Estimated by a model fitted to DFT

orthorhombic MoGe₂(100)/tetragonal Mo₂B(101) interface by ML-r²SCAN+rVV10 -> W_sep 3.93 J m⁻²
Au(111) deposited on zircon-structured YVO₄(110) by ML-r²SCAN+rVV10 (remark: this method failed a lab check: a work of adhesion's change between two substrates) -> W_sep 0.5 J m⁻²
Au(001) deposited on orthorhombic perovskite-structured LaGaO₃(100) by ML-r²SCAN+rVV10 (remark: this method failed a lab check: a work of adhesion's change between two substrates) -> W_sep 0.99 J m⁻²
La(001) deposited on FeSi-structured RhSi(001) by ML-r²SCAN+rVV10 (remark: this method has passed no lab check, and failed one on pairs that react) -> W_sep 2.93 J m⁻²
Pm-3m FeCo(110) on P31c Si3N4(10-10) by ML-r²SCAN+rVV10 (remark: this method failed a lab check: work of separation) -> W_sep 2.75 J m⁻²
rhombohedral RbHoS₂(101̄4)/rhombohedral NaHF₂(011̄2) interface by ML-r²SCAN+rVV10 -> W_sep 0.39 J m⁻²
Im-3m W(110) on Pnma Ir2Si(100) by ML-r²SCAN+rVV10 -> W_sep 5.46 J m⁻²
C2/c Cu6Sn5(100) on P42/nmc HfO2(100) by ML-r²SCAN+rVV10 (remark: this method failed a lab check: work of separation) -> W_sep 0.89 J m⁻²
P6/mmm LaCu2(10-10) on C2/m TaTe2(20-1) by ML-r²SCAN+rVV10 -> W_sep 1.58 J m⁻²
cubic Mo₃Ge(111)/rhombohedral Sb₂TeSe₂(0001) interface by ML-r²SCAN+rVV10 (remark: this method failed a lab check: work of separation) -> W_sep 2.52 J m⁻²
P4/mmm MnPt(001) on Pm-3m LaCd(111) by ML-r²SCAN+rVV10 -> W_sep 2.67 J m⁻²
hexagonal TaS₂(0001)/cubic LaSn₃(111) interface by ML-r²SCAN+rVV10 -> W_sep 1.29 J m⁻²
tetragonal FePt(001)/tetragonal NbRu(111) interface by ML-r²SCAN+rVV10 -> W_sep 4.8 J m⁻²
I4/mcm W5Si3(100) on P2/c ScTaO4(010) by ML-r²SCAN+rVV10 (remark: this method failed a lab check: work of separation) -> W_sep 1.58 J m⁻²
tetragonal BaNb₄O₆(100)/cubic CaS(100) interface by ML-r²SCAN+rVV10 (remark: this method failed a lab check: work of separation) -> W_sep 1.25 J m⁻²
W(111) (Pm3̄n)/rhombohedral SrSn₂As₂(0001) interface by ML-r²SCAN+rVV10 -> W_sep 2.73 J m⁻²